Properties predicted by machine learning for known or invented materials:

amorphous As90La7Al3 oxynitride with 11% N
functional: ML-HSE
remark: a learned potential made the glass
predicted gap with tail states: 3.82 eV

a-Si₁₈.₆Ti₉.₃La₉.₃O₄₉N₁₃.₈
functional: ML-HSE
remark: a learned potential made the glass
predicted gap with tail states: 3.57 eV

amorphous Al77Ca13Si10 oxide
functional: ML-r²SCAN
remark: a learned potential made the glass
predicted gap with tail states: 4.16 eV

a-Al₂₅.₉Si₆.₉Y₅.₈O₆₁.₄
functional: ML-r²SCAN
remark: a learned potential made the glass
predicted gap with tail states: 4.36 eV

amorphous Si74Al19Y7 oxide
functional: ML-HSE
remark: a learned potential made the glass
predicted gap with tail states: 5.97 eV

a-GaGeTe (atomic ratio Ga:Ge:Te = 12:39:49)
functional: ML-r2SCAN+D3
remark: a learned potential made the glass
predicted gap without tail states: 1.06 eV

amorphous Sb oxynitride with 23% N
functional: ML-r²SCAN
remark: a learned potential made the glass
predicted gap with tail states: 2.05 eV

a-SiAsSe (atomic ratio Si:As:Se = 54:5:41)
functional: ML-r2SCAN+D3
remark: a learned potential made the glass
predicted gap without tail states: 1.87 eV

a-GeSiSe (atomic ratio Ge:Si:Se = 20:9:71)
functional: ML-HSE
remark: a learned potential made the glass
predicted gap without tail states: 2.43 eV

a-SiAsSbS (atomic ratio Si:As:Sb:S = 8:16:41:35)
functional: ML-r2SCAN+D3
remark: a learned potential made the glass
predicted gap without tail states: 1.37 eV

amorphous As27S63Se10
functional: ML-r2SCAN+D3
remark: a learned potential made the glass
predicted gap without tail states: 2.02 eV

amorphous La54Ga46 oxide
functional: ML-HSE
remark: a learned potential made the glass
predicted gap with tail states: 4.71 eV

a-Si₃₁.₄Y₂.₄O₆₆.₃
functional: ML-r²SCAN
remark: a learned potential made the glass
predicted gap with tail states: 5.12 eV

a-GeSbTeSe (atomic ratio Ge:Sb:Te:Se = 33:26:18:23)
functional: ML-HSE
remark: a learned potential made the glass
predicted gap without tail states: 1.34 eV

a-SiSbTe₈
functional: ML-HSE
remark: a learned potential made the glass
predicted gap without tail states: 1.27 eV

a-GeSiSbTeS (atomic ratio Ge:Si:Sb:Te:S = 18:10:3:39:30)
functional: ML-r2SCAN+D3
remark: a learned potential made the glass
predicted gap without tail states: 1.32 eV

amorphous Si79Mg21 oxynitride with 37% N
functional: ML-HSE
remark: a learned potential made the glass
predicted gap with tail states: 4.40 eV

amorphous Sb38Se62
functional: ML-HSE
remark: a learned potential made the glass
predicted gap without tail states: 1.69 eV

amorphous Si58Al29Ti13 oxynitride with 32% N
functional: ML-HSE
remark: a learned potential made the glass
predicted gap with tail states: 3.20 eV

a-Ti₁₁.₆Si₉.₆Ta₉.₆Mg₁.₃O₆₇.₈
functional: ML-HSE
remark: a learned potential made the glass
predicted gap with tail states: 4.40 eV

amorphous Sb12Si11S60Te17
functional: ML-HSE
remark: a learned potential made the glass
predicted gap without tail states: 2.01 eV

a-GeAsS (atomic ratio Ge:As:S = 52:33:15)
functional: ML-r2SCAN+D3
remark: a learned potential made the glass
predicted gap without tail states: 1.27 eV

amorphous Ga16As31S53 (at.%)
functional: ML-r2SCAN+D3
remark: a learned potential made the glass
predicted gap without tail states: 1.77 eV

a-Ta₁₅.₃Si₁₃.₁La₂.₈O₆₈.₈
functional: ML-r²SCAN
remark: a learned potential made the glass
predicted gap with tail states: 3.89 eV

a-Y₁₈Si₁₅.₈Al₂.₉O₆₃.₂
functional: ML-HSE
remark: a learned potential made the glass
predicted gap with tail states: 5.64 eV

a-Si₃₀.₆La₄.₆O₅₈.₃N₆.₅
functional: ML-HSE
remark: a learned potential made the glass
predicted gap with tail states: 4.96 eV

a-GeSbTe (atomic ratio Ge:Sb:Te = 35:4:61)
functional: ML-r2SCAN+D3
remark: a learned potential made the glass
predicted gap without tail states: 0.90 eV

amorphous Sb30Ga5Si6Se59
functional: ML-r2SCAN+D3
remark: a learned potential made the glass
predicted gap without tail states: 1.63 eV

a-GaPoGeSe (atomic ratio Ga:Po:Ge:Se = 17:10:26:47)
functional: ML-r2SCAN+D3
remark: a learned potential made the glass
predicted gap without tail states: 1.52 eV

a-Si₂₃Sr₂₀.₄O₃₆.₈N₁₉.₈
functional: ML-HSE
remark: a learned potential made the glass
predicted gap with tail states: 3.74 eV

a-Si₃₀.₇Al₅.₈O₅₀.₁N₁₃.₃
functional: ML-HSE
remark: a learned potential made the glass
predicted gap with tail states: 5.03 eV

a-GaSb₂S₇
functional: ML-r2SCAN+D3
remark: a learned potential made the glass
predicted gap without tail states: 1.41 eV